Estimated by a model fitted to DFT

ML-r²SCAN+rVV10 run on ZrRh3(110) (Pm-3m) on Ti2N(110) (P42/mnm) finished: work of separation = 5.41 J/m²
ML-r²SCAN+rVV10 run on ScN(001) (rock salt structure)–Cu3Au(111) interface (remark: this method failed its lab check) finished: work of separation = 1.45 J/m²
ML-r²SCAN+rVV10 run on Ni3P(110) (I-4) on As2Se3(010) (P21/c) (remark: this method failed a lab check: work of separation) finished: work of separation = 0.97 J/m²
ML-r²SCAN+rVV10 run on Ti3B4(001) (Immm) on Cr5B3(101) (I4/mcm) finished: work of separation = 4.65 J/m²
ML-r²SCAN+rVV10 run on Mo5Si3(110) (I4/mcm) on TlSbTe2(10-14) (R-3m) (remark: this method failed a lab check: work of separation) finished: work of separation = 2.26 J/m²
ML-r²SCAN+rVV10 run on Im-3m W(100) on I4/mcm V5Si3(110) finished: work of separation = 6.39 J/m²
ML-r²SCAN+rVV10 run on RbSmSe2(10-14) (R-3m) on TeO3(0001) (R-3c) finished: work of separation = 1.97 J/m²
ML-r²SCAN+rVV10 run on K(100) (Im-3m) on TaB2(0001) (P6/mmm) finished: work of separation = 1.53 J/m²
ML-r²SCAN+rVV10 run on ThTe(111) (Pm-3m) on FeP2(001) (Pnnm) (remark: this method failed a lab check: work of separation) finished: work of separation = 3.64 J/m²
ML-r²SCAN+rVV10 run on SrF2(110) (fluorite structure)–Mo(110) interface (remark: this method failed a lab check: a work of adhesion's change between two substrates) finished: work of separation = 0.47 J/m²
ML-r²SCAN+rVV10 run on Al-terminated Ta2AlC(0001) (211 MAX structure)–Tl(0001) interface (remark: this method has passed no lab check, and failed one on pairs that react) finished: work of separation = 1.48 J/m²
ML-r²SCAN+rVV10 run on Hf2Ge(101) (I4/mcm) on TiSi2(010) (Fddd) finished: work of separation = 3.21 J/m²
ML-r²SCAN+rVV10 run on ScAl3(100) (Pm-3m) on Cd(10-10) (P63/mmc) finished: work of separation = 1.61 J/m²
ML-r²SCAN+rVV10 run on Pnma TiB(001) on F-43m InP(110) (remark: this method failed a lab check: work of separation) finished: work of separation = 2.27 J/m²
ML-r²SCAN+rVV10 run on SiO2(001) (I-42d) on BaSiF6(10-10) (R-3m) finished: work of separation = 1.35 J/m²
ML-r²SCAN+rVV10 run on P4/mbm Nb3B2(100) on Fm-3m Ca(110) finished: work of separation = 2.31 J/m²